Calculated results with some random noise added

wurtzite GaN, Ca_Ga substitutional defect immediately neighbouring one Mg atom in place of a host Ga atom by approximate HSE06 => binding energy evaluated at mid-gap -0.52 eV
4H-SiC, B in place of one C atom next to a missing Si atom by approximate HSE06 (remark: B_C–v_Si(-2) can rearrange into a lower defect; B_C–v_Si can rearrange into a lower defect; v_Si can rearrange into a lower defect) => binding energy (positive if they attract) (B_C(-1) + v_Si(-1) → B_C–v_Si(-2)) 0.55 eV
monoclinic HfO2, Sr at a Hf site next to Ti substituting for Hf by approximate HSE06 => binding energy (positive if they attract) (Sr_Hf(-2) + Ti_Hf(0) → Sr_Hf–Ti_Hf(-2)) 0.3 eV
α-Al2O3 [R-3c], N_O-V_O complex by approximate HSE06 => binding energy (positive if they attract) (N_O(+2) + v_O(+2) → N_O–v_O(+4)) -0.02 eV